Output of a DFT surrogate (not calculations)

ML-r2SCAN+rVV10 gives non-crystalline (Ti₀.₆₆Hf₀.₃₄)O₂ (remark: a learned potential made the glass) an elastic modulus (E) of 132 GPa. ML-r2SCAN+rVV10 gives non-crystalline aluminum hafnium boron oxide (Al₀.₄₈Hf₀.₄₂B₀.₁O₁.₇₁) (remark: a learned potential made the glass) an elastic modulus (E) of 146 GPa.